P63/mmc BN(0001) on P-1 In4Sn3O12(01-1) | ML-r²SCAN+rVV10 with HSE06 band edges | valence band offset ΔE<sub>v</sub> (positive if lower in In<sub>4</sub>Sn<sub>3</sub>O<sub>12</sub>): 1.52 eV
tetragonal Ti<sub>4</sub>Nb<sub>2</sub>N<sub>7</sub> (P-4m2, No. 115) | ML-r2SCAN | direction-averaged coefficient of linear thermal expansion (CLTE) at 300 K: 7.5 10⁻⁶/K
Zn3ZrTi2N6 (Pna21) | ML-r2SCAN (remark: without LO-TO splitting) | highest Γ-point phonon frequency: 790 cm⁻¹
amorphous Ga<sub>19</sub>Ge<sub>23</sub>As<sub>11</sub>Te<sub>41</sub>Se<sub>6</sub> | ML-HSE06 (remark: a learned potential made the glass) | estimated band gap excluding tail states: 1.54 eV
triclinic Ti<sub>3</sub>Cu<sub>3</sub>B<sub>4</sub>O<sub>12</sub> (P-1, No. 2) | ML-r²SCAN+U | conduction-band effective mass: 6.2 mₑ
P-6m2 WC(11-20) on a R-3m Sb(0001) substrate | ML-r²SCAN+rVV10 (remark: this method failed a lab check) | separation work: 1.73 J/m²
amorphous Si<sub>0.89</sub>Mg<sub>0.11</sub>O<sub>1.494</sub>N<sub>0.264</sub> | ML-r²SCAN with HSE06's shift (remark: a learned potential made the glass; this method failed a lab check) | estimated Tauc bandgap E<sub>g</sub>: 6.05 eV
orthorhombic In<sub>4</sub>As<sub>3</sub>P (Pmm2, No. 25), tin atom occupying an arsenic lattice site | ML-HSE06 (remark: further charges may be stable) | (0/−) defect level above the top of the valence band: 0.20 eV